Machine-learning estimates, not calculations

According to ML-estimated r²SCAN+rVV10, Sr2PdO3(101) [Immm] on BaGeF6(01-12) [R-3m] has a work of separation of 0.66 J/m².
According to ML-estimated r²SCAN+rVV10, V3S(110) [I-42m] on IrO2(110) [P42/mnm] has a work of separation of 4.11 J/m².
According to ML-estimated r²SCAN+rVV10, Rh(111) on SiC(110) (zinc blende structure) (remark: this method failed its lab check) has a work of separation of 4.02 J/m².
According to ML-estimated r²SCAN+rVV10, Fm-3m HfC(100) on R-3c Ni3C(10-14) has a work of separation of 3.43 J/m².
At the ML-estimated r²SCAN+rVV10 level, a Mg(0001) coating on HfSi2(111) (C49 structure) (remark: this method has passed no lab check, and failed one on pairs that react) shows a work of separation of 1.82 J/m².
According to ML-estimated r²SCAN+rVV10, Im-3m Ta(100) on Immm V3B4(110) has a work of separation of 4.79 J/m².
At the ML-estimated r²SCAN+rVV10 level, Ti3Al(10-10) [P63/mmc] on HgIn(10-14) [R-3m] shows a work of separation of 2.47 J/m².
At the ML-estimated r²SCAN+rVV10 level, Sn(101) [I41/amd] on CuInO2(01-12) [R-3m] (remark: this method failed a lab check: work of separation) shows a work of separation of 1.02 J/m².
According to ML-estimated r²SCAN+rVV10, NaI(100) [Fm-3m] on TiO2(100) [P42/mnm] has a work of separation of 0.42 J/m².
At the ML-estimated r²SCAN+rVV10 level, P6/mmm SrPd5(0001) on Pnma Fe3C(010) shows a work of separation of 4.36 J/m².
According to ML-estimated r²SCAN+rVV10, NbAs2(10-1) [C2/m] on YN(100) [Fm-3m] (remark: this method failed a lab check: work of separation) has a work of separation of 0.99 J/m².
At the ML-estimated r²SCAN+rVV10 level, RuAl(100) [Pm-3m] on Ti3InN(100) [Pm-3m] shows a work of separation of 7.18 J/m².
According to ML-estimated r²SCAN+rVV10, AlInAs2(100) [P-4m2] [zincblende (110)] on Sc4C3(110) [I-43d] has a work of separation of 2.3 J/m².
At the ML-estimated r²SCAN+rVV10 level, TbZn(110) [Pm-3m] on Pd3Sn(111) [Pm-3m] shows a work of separation of 2.85 J/m².
According to ML-estimated r²SCAN+rVV10, LiPd(0001) [P-6m2] on NbSi2(0001) [P6222] has a work of separation of 3.67 J/m².
According to ML-estimated r²SCAN+rVV10, BeAl2O4(101) [Pnma] on Ta3N5(110) [Cmcm] has a work of separation of 2.04 J/m².
According to ML-estimated r²SCAN+rVV10, Ta2Te3(20-1) [C2/m] on ThTe(111) [Pm-3m] has a work of separation of 1.47 J/m².
At the ML-estimated r²SCAN+rVV10 level, Pnma CaZrO3(010) on I41/a BaMoO4(001) shows a work of separation of 1.5 J/m².
At the ML-estimated r²SCAN+rVV10 level, ZrH2(101) [I4/mmm] on CoGe(110) [C2/m] shows a work of separation of 2.84 J/m².
At the ML-estimated r²SCAN+rVV10 level, Ta2GaC(0001) [P63/mmc] on CoAl(111) [Pm-3m] shows a work of separation of 5.31 J/m².
At the ML-estimated r²SCAN+rVV10 level, P42/mnm GeO2(110) on R-3m CuFeO2(01-12) shows a work of separation of 2.05 J/m².
At the ML-estimated r²SCAN+rVV10 level, Hf3Al3C5(0001) [P63/mmc] on HfSi2(001) [Cmcm] shows a work of separation of 2.45 J/m².
According to ML-estimated r²SCAN+rVV10, Pnma NiGe(001) on P42/mnm ZnF2(100) (remark: this method failed a lab check: work of separation) has a work of separation of 0.68 J/m².
At the ML-estimated r²SCAN+rVV10 level, a Ce(111) coating on BeO(10−10) (wurtzite structure) (remark: this method failed a lab check: a work of adhesion's change between two substrates) shows a work of separation of 1.01 J/m².
According to ML-estimated r²SCAN+rVV10, CuPN2(101) [I-42d] on CaS(100) [Fm-3m] has a work of separation of 1.28 J/m².
At the ML-estimated r²SCAN+rVV10 level, NbAs(103) [I41md] on HfC(100) [Fm-3m] shows a work of separation of 1.53 J/m².
According to ML-estimated r²SCAN+rVV10, ZrTe3(001) [P21/m] on Sr3SiO(100) [Pnma] (remark: this method failed a lab check: work of separation) has a work of separation of 1.15 J/m².
According to ML-estimated r²SCAN+rVV10, TiAl3(001) [I4/mmm] on Nb3Pt(110) [Pm-3n] has a work of separation of 4.07 J/m².
According to ML-estimated r²SCAN+rVV10, Bi(01-12) [R-3m] on BaTe2(100) [I4/mcm] (remark: this method failed a lab check: work of separation) has a work of separation of 0.48 J/m².
According to ML-estimated r²SCAN+rVV10, NbN(10-11) [P-6m2] on BaMg2P2(0001) [P-3m1] (remark: this method failed a lab check: work of separation) has a work of separation of 2.25 J/m².
At the ML-estimated r²SCAN+rVV10 level, PtGe2(110) [Pnnm] on Zr5Al3C(10-10) [P63/mcm] shows a work of separation of 2.76 J/m².
At the ML-estimated r²SCAN+rVV10 level, Pm-3m HoTl(111) on P6/mmm NbAu2(10-10) shows a work of separation of 3.4 J/m².